These calculated values have been blurred a little, so none is exact

crystal	space group	system	method	remark	result
α-quartz SiO2	-	complex of phosphorus on the silicon site and an oxygen atom at an interstitial site	approximate HSE06	-	thermodynamic 0/-1 level above the valence band 2.82 eV
HfZrO4	Pc	1NN complex of Y occupying one Hf site with Y on the Hf sublattice, an ordered alloy	approximate HSE06	-	(0/-2) level measured from the valence band maximum 0.76 eV
silicon	-	single Zn atom replacing Si in the first coordination shell of the Sn_Si substitutional defect	approximate HSE06	at or just beyond a band edge in HSE06	energy of the +1/0 transition above the valence band top 0 eV
wurtzite AlN	-	substitutional Ga on the Al sublattice next to a V_N vacancy	approximate HSE06	-	ε(+3/+2) referenced to the valence band edge 0.49 eV
2H-MoS2	-	F_S-O_S complex	approximate HSE06	-	(+1/0) level measured from the valence band maximum 0.27 eV
4H-SiC	-	Al substituting for Si paired with an O_i interstitial	approximate HSE06	-	E(+1/0) − E_VBM 0.57 eV
hexagonal La2O3	-	first-neighbour pair formed by Zr at a site normally held by La and the La vacancy	approximate HSE06	the host may rearrange around Zr_La–v_La(0)	transition level above valence band (0/-2) 1.51 eV
HfO2	Pca21	interstitial O with the Zr_Hf substitutional defect as its nearest neighbour	approximate HSE06	-	0/-2 ionization level above the VBM 2.33 eV
α-Al2O3	-	complex of C at an O site and a Cu atom at an interstitial site	approximate HSE06	the host may rearrange around C_O–Cu_i(-3); a level of C_O–Cu_i may be missing	transition level for -1/-3 relative to the VBM 7.83 eV
cubic CdTe	-	complex of a Te vacancy and a V_Te vacancy	approximate HSE06	-	+4/+2 level, VBM-referenced 0.28 eV
α-GaN	-	Ca_Ga-F_N complex	approximate HSE06	-	+1/-1 level relative to the VBM 2.63 eV
β-Ga2O3	C2/m	Zn at a site normally held by Ga with substitutional Cl on the O site as its nearest neighbour	approximate HSE06	-	transition level above valence band (+2/+1) 0.34 eV
InGaZnO4	P2/m	Li_Zn-Li_Zn complex, an ordered alloy	approximate HSE06	the host may rearrange around Li_Zn–Li_Zn(0)	location of ε(0/-1) above the valence band edge 0.48 eV
zinc-blende GaAs	-	Te on the As sublattice adjacent to the N-on-As substitution	approximate HSE06	the host may rearrange around N_As–Te_As(-1); at or just beyond a band edge in HSE06	transition level above valence band (+1/-1) 1.06 eV
cuprite Cu2O	-	substitutional Mg on the Cu site as a nearest neighbour of a single H interstitial	approximate HSE06	the host may rearrange around Mg_Cu–H_i(+1); the host may rearrange around Mg_Cu–H_i(0)	transition level above valence band (+1/0) 0.14 eV
bixbyite In2O3	-	single Mg atom replacing In adjacent to the Al-on-In substitution	approximate HSE06	the host may rearrange around Al_In–Mg_In(+1)	+1/0 charge-state transition energy above the VBM 0.48 eV